Estimated by a model fitted to DFT

compound; symmetry; system; functional; remark; result
CaF2; Fm-3m; P on Ca's site next to Te on F's site; ML-estimated HSE06; -; binding energy of the complex for P_Ca^3+ + Te_F^3+ -> (P_Ca-Te_F)^6+ (> 0 is attractive) -0.12 eV
bixbyite In2O3; Ia-3; interstitial Co next to interstitial Ni; estimated HSE06; -; binding energy of the complex for Co_i^1+ + Ni_i^1+ -> (Co_i-Ni_i)^2+ (> 0 is attractive) -0.22 eV
zinc telluride; -; oxygen–tungsten complex (O_Te–W_Zn); estimated HSE06; shallow levels aren't counted; (1+/2+) double donor level above the valence band 0.51 eV
alpha-Al2O3; R-3c; interstitial Cu next to interstitial N; surrogate HSE06; -; binding energy of the complex for neutral pair from neutral constituents (> 0 is attractive) 5.12 eV